A fitted model's guesses:

formula & space group & theory & volume [Å³ per atom] \\
\hline
LiEu2(CN2)Br3 & Pmc21 & ML-r2SCAN & 22.1 \\
MgCoAlO$_4$ & Imma & ML-r2SCAN+U & 9.39 \\
EuMnZn$_2$Bi$_2$ & P$\bar{1}$ & ML-r2SCAN+rVV10 & 24.6 \\
Rb$_2$UB$_2$O$_7$ & C2/c & ML-r2SCAN & 16.0 \\
CaMo$_6$Bi$_8$ & R$\bar{3}$ & ML-r2SCAN+rVV10 & 25.1 \\
Sc$_6$Ni$_7$W$_{16}$ & Fm$\bar{3}$m & ML-r2SCAN & 15.6 \\
NaSrIrH$_6$ & F$\bar{4}$3m & ML-r2SCANh & 11.5 \\
MnFe$_8$Ti$_7$Mo$_8$O$_{48}$ & C2 & ML-HSE06 & 11.1 \\